Approximate values: calculated results with some random noise added.

At the approximate HSE level, the binding energy (positive if they attract) (between neutral defects) for Cl on C's site next to Ti on Si's site in 4H-SiC (P63mc) is 1.39 eV.
At the approximate HSE level, the binding energy (positive if they attract) (Na_Sn(-1) + H_i(+1) → Na_Sn–H_i(0)) for hydrogen at an interstitial site neighboring a sodium atom occupying a tin lattice site in tetragonal tin monoxide is about 0.7 eV.
For GaS/MgPSe3 bilayer (remark: this method failed a lab check: barrier for holes), the approximate r²SCAN+rVV10 with HSE06 band edges hole barrier from the lower sheet into the upper is 0.13 eV.
The approximate HSE number for the binding energy (positive if they attract) (Fermi level at mid-gap) of Ge on Al's site next to interstitial N in wurtzite AlN (P63mc) is 0.7 eV.
In the approximate HSE description of hydrogen at an interstitial site neighboring a hafnium atom occupying a germanium lattice site in hexagonal germanium dioxide, the binding energy (positive if they attract) (between neutral defects) is 1.26 eV.
For a system consisting of P63/mmc Ti(0001) on P6222 NbGe2(0001), the approximate r²SCAN+rVV10 work of separation is about 4.81 J/m².
Within the approximate HSE approximation, the metastable transition level below conduction band (-3/-4) for a strontium atom occupying a hafnium lattice site neighboring a magnesium atom occupying a hafnium lattice site in HZO (HfZrO4) (Pc, ordered alloy) takes the value about 3.81 eV.
At the approximate HSE level, the segregation energy (from the interior of GaAs) for Mn substituting for Al or Ga at the Al0.5Ga0.5As/GaAs(001) interface (sheet concentration of 1.56×10¹⁴ atoms/cm²) is 0.00 eV.
At the approximate r²SCAN level, the upper bound on the migration barrier (within the (0 1 0) plane) for Mg migration by the interstitial mechanism in HfO2 (Pca21, polar orthorhombic, charge +2) is 2.6 eV.
Applied to palladium containing dissolved mercury at 450 kelvin, approximate r²SCAN gives the free energy of segregation to grain boundaries as about -0.2 eV.
Applied to a nitrogen atom occupying an oxygen lattice site neighboring a gallium atom occupying a germanium lattice site in rutile germanium dioxide, approximate HSE gives the metastable transition level below conduction band (0/-1) as 3.49 eV.
This section concerns P_Si in the film at the a-Ti0.50Si0.50/Si interface (sample 1, site 9, neighbors: 6 Ti, 3 Si), whose shift of the electron barrier in approximate r²SCAN (VASP, relaxed) is 0.0 eV.
The approximate r²SCAN functional places the migration barrier (along [0 0 1]) for sodium diffusing interstitially in orthorhombic disilicon dinitride oxide (1+ charge state) at about 0.41 eV.
Question: For fluorine at an interstitial site neighboring a substitutional boron atom in germanium (Ge), what is the transition level above valence band (0/-2) in approximate r²SCAN? Answer: about 0.5 eV.
The approximate r²SCAN+rVV10 with HSE06 band edges electron barrier from the lower sheet into the upper for ZrNCl/MoSi2N4 bilayer is -1.08 eV.
The short answer is that the approximate PBE0 binding energy (positive if they attract) (Lu_Hf(0) + Sc_Hf(+1) → Lu_Hf–Sc_Hf(+1)) for a scandium atom occupying a hafnium lattice site neighboring a lutetium atom occupying a hafnium lattice site in baddeleyite-type hafnium oxide (remark: the host may rearrange around Lu_Hf–Sc_Hf(+1); the host may rearrange around Sc_Hf(+1)) is about 0.82 eV.
Result for an oxygen–aluminum divacancy in rhombohedral perovskite lanthanum aluminate, approximate HSE level, binding energy (positive if they attract) (between neutral defects): about 6.60 eV.
